Throughout this document, values are a machine-learned model's estimates of what the named functional would produce, not calculations or measurements. Some random noise has been added.

Applied to interstitial Pd next to interstitial S in 2H-MoS2 (P63/mmc), surrogate hybrid DFT (HSE06) gives the complex binding energy (energy released on pairing) for neutral pair from neutral constituents as 0.8 eV.
Going by surrogate hybrid DFT (HSE06), the binding energy (positive if they attract) (between neutral defects) for the Re_In-S_P complex in InP should be 0.0 eV.
Within surrogate hybrid DFT (HSE06), the binding energy (positive if they attract) (between neutral defects) for substitutional Sn on the Sc site adjacent to the Hf interstitial (Sn_Sc–Hf_i) in cubic scandium oxide (No. 206) comes to about 1.1 eV.
Our surrogate hybrid DFT (HSE06) estimate of the E_bind (neutral defects, > 0 is attractive) for the silicon-fluorine pair (SiO–FO) in anatase titania (#141) is 0.6 eV.
This section concerns a vacancy–tantalum defect pair (V_Zn–Taᵢ) in cubic zinc telluride, whose binding energy (positive if they attract) (between neutral defects) in surrogate hybrid DFT (HSE06) is 3.1 eV.
If surrogate hybrid DFT (HSE06) is used for F on Se's site next to Ni on W's site in 2H-WSe2 (P63/mmc), the resulting binding energy of the complex (neutral pair from neutral constituents, positive = bound) is 2.40 eV.
The surrogate hybrid DFT (HSE06) number for the pair binding energy of a single Si atom replacing Mo next to the N_Mo substitutional defect in MoTe2 monolayer (remark: all defects neutral) is 0.7 eV.
Next is Y on B's site next to interstitial Au in BN (F-43m), where surrogate hybrid DFT (HSE06) puts the E<sub>bind</sub> for neutral pair from neutral constituents (isolated defects minus complex) at about 1.5 eV.
The surrogate hybrid DFT (HSE06) result for the pairing energy (positive if bound) for neutral pair from neutral constituents of Pd on B's site next to Sc on B's site in cubic BAs (F-43m) is 1.03 eV.
Question: For Sc(Si)-Vac(N) in orthorhombic disilicon dinitride oxide (Cmc2_1), what is the E_b (positive means attraction) for neutral defects in surrogate hybrid DFT (HSE06)? Answer: 2.91 eV.
Note that the surrogate hybrid DFT (HSE06) binding energy for neutral pair from neutral constituents (positive if bound) for Sb on In's site next to interstitial Pt in zinc-blende InP (F-43m) is about 1.4 eV.
For the Fe$_{\mathrm{Cu}}$–Zr$_{\mathrm{Cu}}$ center in cuprite (Cu$_{2}$O), surrogate hybrid DFT (HSE06) gives the complex binding energy (neutral defects, > 0 is attractive) as 2.13 eV.
